Compound & Symmetry & Method & ε$_∞$ \\
\hline
Ac2Al2Zn6Si3Ge3O24 & Cc & ML-r²SCAN & 3.3 \\
Ta$_2$Sb$_{24}$O$_{41}$ & P222, No. 16 & ML-r²SCAN & 5.3 \\
Sr$_8$O$_7$(O$_2$) & Pmma, No. 51 & ML-r²SCAN & 3.4 \\
Li$_9$Ta$_3$Cu$_2$Pd$_3$O$_{20}$ & I-43m, No. 217 & ML-r²SCAN & 5.4 \\
Li$_9$Nd$_2$Nb$_9$Te$_3$O$_{39}$ & P1, No. 1 & ML-r²SCAN & 4.7 \\
BiB$_3$O$_6$ & P2$_1$, No. 4 & ML-HSE06 & 3.5 \\
WO2(TeO3) & Cc & ML-r²SCAN & 4.9 \\
Si$_3$P$_3$C$_3$N$_{13}$ & Ama2, No. 40 & ML-r²SCAN & 3.3 \\